Neural-network predictions (not calculations):

With ML-r²SCAN, we obtain for the SrPt/a-HfO2 interface (remark: a learned potential made the glass; this method failed a lab check) an effective workfunction Φ_eff of 3.38 eV.

With ML-r²SCAN, we obtain for the AlCu/a-HfSiO4 interface (remark: a learned potential made the glass; this method failed a lab check) an effective workfunction Φ_eff of 4.04 eV.

With ML-r²SCAN, we obtain for the crystalline RuWN2/a-HfO2 interface (remark: a learned potential made the glass; this method failed a lab check) an effective workfunction Φ_eff of 4.52 eV.

Calculations on BaSi on amorphous HfO2 with ML-r²SCAN (remark: a learned potential made the glass; this method failed a lab check) yield an effective workfunction Φ_eff of 3.30 eV.